However they are worded, all statements below give machine-learned estimates of the named method's results, not calculations or measurements. Some random noise has been added.

Evaluating the segregation energy (final minus initial energy as the dopant leaves the semiconductor interior for the best interface site) for an interstitial Ni atom at the interface of Si(001) with an overlayer of Hf3Ge2 (U3Si2 type) (remark: an idealized interface) with ML-predicted r2SCAN gives -1.0 eV.
With the ML-predicted r2SCAN functional, the relaxed adhesion energy (work per area to split the interface, minimized over which surface keeps the impurity) for the Cu(111)/Fe2P-type Pd2Si(10-11) stack with 5.9 atoms/nm² of S between the layers (remark: not checked against measurements) works out to about 1.0 J/m².
In ML-predicted HSE06, the pair binding energy (neutral charge states, negative if unbound) associated with a single Nb atom replacing Ge directly beside an extra Cu atom between lattice sites in SiGe, ordered as zinc blende (the real alloy is random) is 0.95 eV.
The ML-predicted r2SCAN result for the best-site segregation energy of a single P atom replacing Si located at the Si(111)/Pd (fcc) boundary (remark: an idealized interface) is -1.0 eV.
For Rh(001) on HfO2(-111) (baddeleyite structure) with 0.83 ML of S between them (remark: this method failed a lab check: a work of adhesion's change between two substrates), the ML-predicted r2SCAN+rVV10 work of separation (relaxed, with the impurity staying on whichever surface gives the lower energy) is 0.4 J/m2.
According to ML-predicted HSE06, the neutral-state binding energy for the O_Mo substitutional defect and an extra Ti atom on the monolayer in adjacent positions in the monolayer MoTe2 lattice equals 3.3 eV.
Question: For an interface between amorphous Al0.8Y0.2O1.5 and Ge(001) containing Te on the Ge sublattice (remark: an idealized interface; a learned potential made the glass), what is the dopant segregation energy in ML-predicted r2SCAN? Answer: -1.3 eV.
